Estimated by a model fitted to DFT

compound & theory & remark & work of separation [J/m²] \\
\hline
orthorhombic FeAl$_6$(001)/A15 Nb$_3$Au(111) stack & ML-r²SCAN+rVV10 & - & 4.09 \\
cubic LaTe(100)/tetragonal MnF$_2$(100) stack & ML-r²SCAN+rVV10 & this method failed a lab check: work of separation & 1.07 \\
matlockite-type PbBrF(001)/rhombohedral Bi$_2$Se$_3$(0001) stack & ML-r²SCAN+rVV10 & - & 0.18 \\
cubic GeTe(110)/trigonal TiS$_2$(0001) stack & ML-r²SCAN+rVV10 & - & 0.39 \\
trigonal SiO$_2$(10$\bar{1}$0)/trigonal BaMg$_2$P$_2$(0001) stack & ML-r²SCAN+rVV10 & - & 1.98 \\
hexagonal MgTe(10$\bar{1}$0)/cubic LiBr(100) stack & ML-r²SCAN+rVV10 & - & 0.36 \\
fcc Ac(111)/γ′-Cu$_3$Al(001) stack & ML-r²SCAN+rVV10 & - & 2.51 \\
P63/mcm Sc5Ge3(10-10) on Pnma CoB(110) & ML-r²SCAN+rVV10 & - & 4.24 \\
C15 MgCu$_2$(110)/orthorhombic Pb$_3$O$_4$(100) stack & ML-r²SCAN+rVV10 & this method failed a lab check: work of separation & 2.38 \\
cubic LaNi$_2$(100)/L10 MnPt(001) stack & ML-r²SCAN+rVV10 & - & 3.27 \\
Pu2C3-type Y$_2$C$_3$(100)/orthorhombic V$_3$B$_4$(001) stack & ML-r²SCAN+rVV10 & - & 2.9 \\
α-W(110)/scheelite-type SrZnF$_4$(101) stack & ML-r²SCAN+rVV10 & this method failed a lab check: work of separation & 1.38 \\
hexagonal Nb$_3$Se$_4$(11$\bar{2}$0)/cubic BeS(111)A stack & ML-r²SCAN+rVV10 & this method failed a lab check: work of separation & 0.54 \\
P63/mmc Ru(10-11) on P4/mbm YB4(100) & ML-r²SCAN+rVV10 & - & 3.31 \\
bcc Nb(110)/monoclinic La$_2$Si$_2$O$_7$(001) stack & ML-r²SCAN+rVV10 & this method failed a lab check: work of separation & 1.44 \\
tetragonal ZrO$_2$(100)/orthorhombic BeSiN$_2$(010) stack & ML-r²SCAN+rVV10 & - & 2.26 \\
body-centered tetragonal In(001)/tetragonal NbPd$_3$(112) stack & ML-r²SCAN+rVV10 & - & 2.55 \\
BaWO$_4$(101)–Cu(001) interface & ML-r²SCAN+rVV10 & this method failed a lab check: a work of adhesion's change between two substrates & 0.57 \\
fcc Pd(111)/hexagonal MoTe$_2$(0001) stack & ML-r²SCAN+rVV10 & this method failed a lab check: work of separation & 1.59 \\
P42/mnm MgF2(100) on R-3m Ba2PCl(10-14) & ML-r²SCAN+rVV10 & - & 0.68 \\
Pnma PtSi(100) on Cmcm ScGe(010) & ML-r²SCAN+rVV10 & - & 2.63 \\
W-terminated W$_2$B(001)–Y(0001) interface & ML-r²SCAN+rVV10 & this method has passed no lab check, and failed one on pairs that react & 3.62 \\
hexagonal BaAg$_5$(10$\bar{1}$0)/cubic MgAu(110) stack & ML-r²SCAN+rVV10 & - & 1.62 \\
D03 Fe$_3$Si(100)/fcc Pb(100) stack & ML-r²SCAN+rVV10 & - & 1.92 \\
Fm-3m Ag(110) on P3121 AlAsO4(10-12) & ML-r²SCAN+rVV10 & this method failed a lab check: work of separation & 1.87 \\
monoclinic AlNbO$_4$(110)/orthorhombic Au$_2$O$_3$(010) stack & ML-r²SCAN+rVV10 & - & 1.23 \\
hexagonal Zr(0001)/rutile RuO$_2$(100) stack & ML-r²SCAN+rVV10 & - & 6.49 \\
rock-salt MgO(100)/tetragonal ThOSe(001) stack & ML-r²SCAN+rVV10 & - & 0.42 \\
Fd-3m LaRh2(100) on R-3 La4Ti3O12(10-14) & ML-r²SCAN+rVV10 & this method failed a lab check: work of separation & 1.89 \\
tetragonal Sn(100)/cubic CsF(110) stack & ML-r²SCAN+rVV10 & this method failed a lab check: work of separation & 0.42 \\
L12 ScRh$_3$(100)/tetragonal Mo$_2$B(001) stack & ML-r²SCAN+rVV10 & - & 6.02 \\
rhombohedral CdCN$_2$(11$\bar{2}$0)/antifluorite K$_2$Te(110) stack & ML-r²SCAN+rVV10 & - & 0.81 \\